Compound & Space group & Theory & Interband ε2 (0.75 eV) \\
\hline
Ca$_2$Ni$_4$SiP$_3$ & P4mm, No. 99 & ML-r2SCAN & 27.4 \\
Sr$_6$Al$_{12}$FeCu$_3$Ni$_2$ & Amm2, No. 38 & ML-r2SCAN & 40.7 \\
TiNbNi & Fmmm & ML-r2SCAN & 82 \\
La$_2$TaV$_4$In$_3$Ge$_3$Pd & P4mm, No. 99 & ML-r2SCAN & 32.2 \\
La$_2$Sc$_3$Pd$_4$Si$_6$ & Immm, No. 71 & ML-r2SCAN & 25.5 \\
Sr$_2$Pt$_3$Si$_2$ & C2/m, No. 12 & ML-r2SCAN & 28.3 \\
Pd$_3$PtZn$_8$ & C2/m, No. 12 & ML-r2SCAN & 41.4 \\
Ru$_3$IrSn$_4$ & Pm, No. 6 & ML-r2SCAN & 26.6 \\
MnFeHfN$_3$ & Pmm2, No. 25 & ML-r2SCAN & 12.3 \\
CeMg$_6$Ni$_6$ & Immm, No. 71 & ML-r2SCAN & 62 \\
Ca2Ga3Sn & R-3m & ML-r2SCAN & 52 \\
Ti2CMg & P-3m1 & ML-r2SCAN & 41.0 \\
Hf$_2$Au$_2$Pm$_{15}$ & R-3m, No. 166 & ML-r2SCAN & 57 \\
Al$_2$Pd$_2$Zn$_{15}$ & R-3m, No. 166 & ML-r2SCAN & 84 \\
LaYb$_4$Mg$_{11}$NiPb$_2$ & C2/m, No. 12 & ML-r2SCAN & 59 \\
AgMg2Al & R-3m & ML-r2SCAN & 47.3 \\